Neural-network predictions for materials that may not exist (not calculations)

Formula, Space group, System, Functional, Remark, Result
cubic ordered In₀.₁₂₅Ga₀.₈₇₅Sb, #216, H interstitial, "an ML model of the study of a defect (r2SCAN+rVV10, against HSE06's band edges)", further charges may be stable, "defect's formation energy in mid-gap, under the growth that favours it 1.96 eV"
orthorhombic CaZrO₃ (calcium zirconium trioxide), #62, Nb substituting for Zr, ML-HSE06, further charges may be stable, transition level above valence band (0/-1) 4.86 eV
L21 Co₂FeAl(111)/orthorhombic PdS₂(001), -, -, ML-r2SCAN+rVV10 with HSE06 band edges, this method failed a lab check, electron barrier 0.37 eV
orthorhombic Li₂AgRuF₈, #65, -, ML-HSE06, -, electronic permittivity 3.61